ML estimates (not first-principles results).

Calculations on CuZn(110) on MoSi2(001) (molybdenum disilicide structure) with ML-r2SCAN+rVV10 (remark: this method failed a lab check) yield a separation work of 2.82 J m⁻².
With ML-r2SCAN+rVV10, we obtain for Re(0001)/C54-structured TiSi₂(010) (remark: this method failed a lab check) a separation work of 4.31 J m⁻².
Calculations on Cr(110) on TaSi2(0001) (C40 structure) with ML-r2SCAN+rVV10 (remark: this method failed a lab check) yield a separation work of 4.57 J m⁻².
With ML-r2SCAN+rVV10, we obtain for Sn(100)/SrVO₃(110) (remark: this method failed a lab check) a separation work of 0.64 J m⁻².
Calculations on Sb(0001)/O-terminated PdCoO₂(0001) with ML-r2SCAN+rVV10 (remark: this method failed a lab check) yield a separation work of 1.52 J m⁻².
With ML-r2SCAN+rVV10, we obtain for Ca(001)/PtSi(111) (remark: this method failed a lab check) a separation work of 2.48 J m⁻².
Calculations on Ga(010) on LiF(001) (rock salt structure) with ML-r2SCAN+rVV10 (remark: this method failed a lab check) yield a separation work of 0.20 J m⁻².
Calculations on Au(001)/La₂SiO₅(1̄01) with ML-r2SCAN+rVV10 (remark: this method failed a lab check) yield a separation work of 0.80 J m⁻².
With ML-r2SCAN+rVV10, we obtain for Ce(001)/B-terminated Ta₂B(001) (remark: this method failed a lab check) a separation work of 3.45 J m⁻².
Calculations on Zn(0001)/Ni₂B(101) with ML-r2SCAN+rVV10 (remark: this method failed a lab check) yield a separation work of 2.95 J m⁻².
With ML-r2SCAN+rVV10, we obtain for Ta(110) on YSi(111) (CrB structure) (remark: this method failed a lab check) a separation work of 3.24 J m⁻².
Calculations on Re(0001)/LaB₆(111) with ML-r2SCAN+rVV10 (remark: this method failed a lab check) yield a separation work of 2.95 J m⁻².